Surrogate-model predictions

P4/nmm BaHCl(001) on R3m Ga3PO7(11-20) was studied in surrogate r2SCAN+rVV10, where its work of separation equals 1.3 J/m^2. the rock salt-type KCl(001)/Nb(110) interface was studied in surrogate r2SCAN+rVV10 (remark: this method failed a lab check: a work of adhesion's change between two substrates), where its work of separation equals 0.41 J/m^2. Within surrogate r2SCAN+rVV10, Sm(0001) (P6_3/mmc) deposited on Mo2N(001) (I4_1/amd) is found to have a work of separation of 3.28 J/m^2. Within surrogate r2SCAN+rVV10, P-3m1 Ti2O(0001) on Im-3m Nb(110) is found to have a work of separation of 4.44 J/m^2. P63/mmc Nb2GaC(0001) on Pmmn Cu3Al(021) was studied in surrogate r2SCAN+rVV10, where its work of separation equals 3.98 J/m^2. ErSb(100) (Fm-3m) deposited on PbF2(111) (Fm-3m) was studied in surrogate r2SCAN+rVV10 (remark: this method failed a lab check: work of separation), where its work of separation equals 0.86 J/m^2. PtSn2(110) (Fm-3m) deposited on LaLuO3(100) (Pnma) was studied in surrogate r2SCAN+rVV10 (remark: this method failed a lab check: work of separation), where its work of separation equals 0.92 J/m^2. ScB2(10-11) (P6/mmm) deposited on VN(100) (Fm-3m) was studied in surrogate r2SCAN+rVV10, where its work of separation equals 2.59 J/m^2. PdTe(10-10) (P6_3/mmc) deposited on RbNdO2(0001) (R-3m) was studied in surrogate r2SCAN+rVV10 (remark: this method failed a lab check: work of separation), where its work of separation equals 0.45 J/m^2. Within surrogate r2SCAN+rVV10, Ti2GaC(0001) (P6_3/mmc) deposited on Ti3B4(001) (Immm) is found to have a work of separation of 3.22 J/m^2. HfRu(100) (Pm-3m) deposited on Cs2PbCl6(100) (Fm-3m) was studied in surrogate r2SCAN+rVV10 (remark: this method failed a lab check: work of separation), where its work of separation equals 1.94 J/m^2. Nb3Sn(110) (Pm-3n) deposited on MgBe2N2(0001) (P-3m1) was studied in surrogate r2SCAN+rVV10 (remark: this method failed a lab check: work of separation), where its work of separation equals 1.87 J/m^2. Ir2P(100) (Fm-3m) deposited on BP(100) (F-43m) was studied in surrogate r2SCAN+rVV10 (remark: this method failed a lab check: work of separation), where its work of separation equals 5.71 J/m^2. ZrO2(110) (Fm-3m) deposited on Sc2S3(001) (Fddd) was studied in surrogate r2SCAN+rVV10, where its work of separation equals 1.54 J/m^2. Within surrogate r2SCAN+rVV10, Cmce CoGe2(110) on P6322 SrTa4O11(10-12) (remark: this method failed a lab check: work of separation) is found to have a work of separation of 1.3 J/m^2. Im-3m Na(100) on P42/mnm CrO2(110) was studied in surrogate r2SCAN+rVV10, where its work of separation equals 2.06 J/m^2. Within surrogate r2SCAN+rVV10, Sc3InN(110) (Pm-3m) deposited on NiAs(10-10) (P6_3/mmc) is found to have a work of separation of 2.82 J/m^2. Within surrogate r2SCAN+rVV10, Nb3Au(110) (Pm-3n) deposited on Mo3B2(110) (P4/mbm) is found to have a work of separation of 5.56 J/m^2. SnO2(100) (P4_2/mnm) deposited on RbTmS2(10-11) (R-3m) was studied in surrogate r2SCAN+rVV10, where its work of separation equals 0.69 J/m^2. Within surrogate r2SCAN+rVV10, MnIr(110) (P4/mmm) deposited on CdSe(10-10) (P6_3mc) (remark: this method failed a lab check: work of separation) is found to have a work of separation of 1.65 J/m^2. Within surrogate r2SCAN+rVV10, V(100) (Im-3m) deposited on BaS3(100) (P-42_1m) (remark: this method failed a lab check: work of separation) is found to have a work of separation of 4.26 J/m^2. Within surrogate r2SCAN+rVV10, TiAl(110) (P4/mmm) deposited on CuGaSe2(110) (I-42d) (remark: this method failed a lab check: work of separation) is found to have a work of separation of 1.69 J/m^2. Within surrogate r2SCAN+rVV10, Ho2O3(110) (Ia-3) deposited on ScAlO3(001) (Pnma) is found to have a work of separation of 2 J/m^2. Within surrogate r2SCAN+rVV10, PtSb(10-11) (P6_3/mmc) deposited on HgCdTe2(001) (P-4m2) [zincblende (100)] (remark: this method failed a lab check: work of separation) is found to have a work of separation of 0.87 J/m^2.